Estimates for ideal, clean interfaces

Amm2 BaTiO3(100) deposited on I-42d MgGeP2(001) by surrogate r2SCAN+rVV10 -> work of interfacial separation 1.14 J/m^2
Fm-3m Cu(110) deposited on R3m InSe(0001) by surrogate r2SCAN+rVV10 (remark: this method failed a lab check: work of separation) -> work of interfacial separation 0.93 J/m^2
P6/mmm TaB2(10-12) deposited on I4/m Nb5Se4(110) by surrogate r2SCAN+rVV10 -> work of interfacial separation 2.05 J/m^2
Pm-3m NbO(100) deposited on Cmc2_1 Sr2Nb2O7(010) by surrogate r2SCAN+rVV10 (remark: this method failed a lab check: work of separation) -> work of interfacial separation 2.15 J/m^2